V3MoCr2 [P4/mmm], (102) surface
functional: ML-DFT-r2SCAN
work function: 4.1 eV

Ho2Sc2In [P4/mbm, No. 127], (110) surface plane
functional: ML-DFT-r2SCAN
surface energy: 1.2 J/m2

Pm-3m NiAl(110) on P63/mmc MoS2(0001)
functional: ML-r²SCAN+rVV10 with HSE06 band edges
remark: this method failed a lab check
electron barrier: 0.6 eV

ScTiSe4 [P2/m, No. 10], (201) surface plane
functional: ML-r²SCAN+rVV10
work function: 6.0 eV